Neural-network predictions for possibly hypothetical materials:

CdNi$_2$O$_4$ (cadmium nickel oxide) (P2/c) by ML-r²SCAN+U => vibrational Helmholtz free energy at 1000 K -207 meV/atom